Q: What does ML-r2SCAN give for trigonal NdGeSbO₆(101̄2) surface [#149] (from the bulk band edges) (remark: 4f levels left out)?
A: The ionization potential (IP) is 7.8 eV.

Q: What does ML-r2SCAN+U give for monoclinic Gd₂V₆W₁₁S₄₂O₇ [#13]?
A: The bulk modulus B_0 is 30 GPa.